Estimates, from a fitted model

Columns: ML-estimated volume per atom V₀ [Å³]; ML-estimated formation energy [eV atom⁻¹]
GdMgMo$_{2}$O$_{8}$ is 14.24 -2.65
Ta$_{2}$SO$_{6}$ is 13.56 -2.48
AlMo$_{6}$O$_{12}$ is 11.01 -2.16
CaH8C2S2Cl2O4 [P3221] is 13.61 -0.96
Cs$_{3}$Sb$_{2}$As$_{3}$O$_{12}$ [C2/c] is 18.69 -1.72
NaAuC$_{2}$N$_{2}$ is 18.28 0.10
LaZn$_{2}$GaP$_{2}$O$_{2}$ is 16.73 -1.61
Ir$_{0.67}$Se$_{1.96}$Te$_{0.04}$ is 20.1 -0.38
AsPC$_{3}$S$_{2}$OF$_{6}$ is 16.39 -1.24
Ba$_{5}$Al$_{4}$As$_{6}$ is 29.3 -1.05
RbDy$_{2}$Cu$_{3}$S$_{5}$ is 20.7 -1.43
Na$_{2}$IrW$_{2}$Cl$_{9}$ [Cc] is 24.2 -1.26
K$_{6}$Hf$_{2}$Cu$_{3}$Cl$_{20}$ is 26.0 -1.84
Ce$_{5}$Er$_{2}$V$_{6}$H$_{6}$S$_{24}$ is 19.02 -1.44
Cs$_{3}$WF$_{6}$ is 22.3 -2.82
YSn$_{2}$Pt$_{2}$ [I4/mmm] is 21.0 -0.89
EuSi$_{2}$Ru$_{2}$ is 17.39 -0.81
Ca$_{3}$Cd$_{8}$Ir$_{4}$ is 21.2 -0.26
BaKZr$_{2}$F$_{11}$ [I4$_{1}$/a] is 14.71 -3.96
AsH5CBrO2 is 12.51 -0.64
Ba$_{2}$Y$_{3}$Pb$_{2}$O$_{8}$F$_{5}$ is 15.16 -3.09
CuF6C5NCl4 is 16.41 -0.84
SmCo1.5In0.5 [P63/mmc, No. 194] is 18.82 -0.31
Cd$_{7}$SnSb$_{4}$F$_{6}$ is 20.9 -1.21
La$_{0.7}$Bi$_{6.3}$O$_{5}$F$_{11}$ [C2] is 14.95 -2.31
Sr$_{2}$H$_{2}$Fe$_{2}$OS$_{2}$ is 15.92 -1.38
SrV$_{4}$O$_{11}$ [P6$_{3}$22] is 13.13 -2.58
MnSrS$_{2}$O$_{8}$ is 12.65 -2.19
WSe$_{8}$F$_{6}$ is 21.2 -1.06
CaTa2Y2O9 is 12.78 -3.55
LuMn$_{2}$ is 16.83 -0.15
Li$_{2}$RbSb is 28.5 -0.62